# ML estimates for materials that may not exist (not calculations)

1. AgLi2P (No. 216): ML-r2SCAN ionic permittivity 14.0
2. Mn2V2O7 (P1): ML-r2SCAN+U and HSE06 ionic permittivity 10.8
3. BiRuCuO6 (No. 15): ML-PBEsol+U ionic permittivity 13.7
4. SnTiCa2O6 (No. 14): ML-r2SCAN ionic permittivity 25.1
5. Ca5SrS6 (No. 12): ML-r2SCAN and r2SCAN+rVV10 ionic permittivity 6.2
6. CuBi2Te2AuS2 (No. 12): ML-r2SCAN and r2SCAN+rVV10 ionic permittivity 38.6
7. Cd2SiS4 (No. 70): ML-r2SCAN ionic permittivity 5.6
8. boron monoselenide (No. 187): ML-r2SCAN and r2SCAN+rVV10 ionic permittivity 0.245